ML estimates for real and hypothetical materials

[ML-r2SCAN+rVV10] O2GeMo2S3 [Pm]: volume = 16.3 Å³ per atom
[ML-r2SCAN] Tm₅PdPt₂ [P31m, no. 157]: cohesive energy = 5.64 eV/atom
[ML-r2SCAN] ZnGa₃IrPd₃ [Pnna, no. 52]: Debye temperature = 292 K
[ML-r2SCAN+U] TmTlO₄ [I4₁22, no. 98]: electron mass (in the ab plane) = 0.59 m_e
[ML-r2SCAN] Au₂Ga₃ [Fdd2, no. 43]: interband ε2 (2 eV) = 30.5
[ML-r2SCAN] Y6Zn5Ge [Cmmm]: states at Fermi level = 0.81 per eV per atom
[ML-r2SCAN] Ga₇Nb₈BO₃₂ [Cm, no. 8]: gap slope with pressure = 14 meV/GPa
[ML-HSE06 + spin-orbit coupling] Mg₀.₉₃₇₅Zn₀.₀₆₂₅Se–In₀.₆₂₅Al₀.₀₆₂₅Ga₀.₃₁₂₅As heterointerface, coherently strained to (001)-oriented InSb: predicted second layer's gap = 0.113 eV